Machine-learning estimates, not calculations

Formula & Symmetry & System & Functional & Remark & Result \\
\hline
4H-SiC & - & nearest-neighbor pair of an extra, interstitial nickel atom and bromine substituting for carbon & ML-estimated HSE06 & - & charge-neutral pair binding energy 0.97 eV \\
monoclinic HfO2 & P21/c & complex of an Al_Hf substitution and an O_i interstitial & surrogate HSE06 & - & pair binding energy for a Fermi level at the conduction band's bottom 0.03 eV \\
hexagonal La2O3 & P-3m1 & Sc on the La sublattice and the Se-on-O substitution on neighbouring sites & estimated HSE06 & shallow levels aren't counted & transition level above valence band (+6/+4) 0.7 eV \\
wurtzite GaN & - & O atom occupying a N site paired with an O atom at an interstitial site & surrogate HSE06 & - & binding energy of the complex formed via O_N(+1) + O_i(0) → O_N–O_i(+1) 0.4 eV \\
cuprite Cu2O & - & N substituting for O as a nearest neighbour of P substituting for O & ML-predicted HSE06 & shallow levels aren't counted & thermodynamic charge transition level (-1/-2) from the valence band 1.31 eV \\
rock-salt MgO & - & B on Mg's site next to interstitial Li & ML-estimated HSE06 & - & charge-conserving binding energy for B_Mg(0) + Li_i(+1) → B_Mg–Li_i(+1) 0.81 eV \\
α-Al2O3 & - & C on O's site next to I on O's site & ML-estimated HSE06 & - & complex binding energy, C_O(0) + I_O(+1) → C_O–I_O(+1) 1.44 eV \\
monoclinic ZrO2 & P21/c & single C interstitial directly beside one Cu atom in an interstitial position & surrogate HSE06 & - & energy lowering upon pairing, C_i(+4) + Cu_i(+1) → C_i–Cu_i(+5) -0.06 eV \\
Hf0.5Zr0.5O2 in hafnia's polar orthorhombic form, with Hf and Zr in alternate (001) planes & - & Be_Hf substitution beside a Ba atom occupying a Hf site & ML-predicted HSE06 & shallow levels aren't counted & E(0/-2) − E_VBM 1.45 eV \\
β-Si3N4 & - & missing N atom beside the N vacancy & ML-estimated HSE06 & - & binding energy (positive if they attract) (v_N(-2) + v_N(-2) → v_N–v_N(-4)) -0.06 eV \\
ZrSiO4 & I41/amd & diffusing Ge interstitials, q = +2, zircon-type & ML-HSE06 & - & migration barrier 0.62 eV \\
Y3Al5O12 & Ia-3d & Fe(i) in charge state 0, garnet & ML-estimated HSE06 & - & activation energy for migration 0.44 eV \\
wurtzite BeO & - & substitutional Cd on the Be sublattice next to substitutional W on the Be sublattice & surrogate HSE06 & shallow levels aren't counted & transition level above valence band (0/-1) 7.6 eV \\
sinoite (Si2N2O) & - & complex of lithium in an interstitial position and vanadium in an interstitial position & ML-predicted HSE06 & shallow levels aren't counted & transition level above valence band (-1/-2) 6.32 eV \\
bixbyite In2O3 & - & nearest-neighbour configuration of one Cr atom in an interstitial position and the H interstitial & ML-predicted HSE06 & - & neutral-state association energy 0.4 eV \\
low quartz (SiO2) & - & interstitial Li next to interstitial Li & ML-estimated HSE06 & shallow levels aren't counted & +2/0 charge-state transition energy above the VBM 4.97 eV \\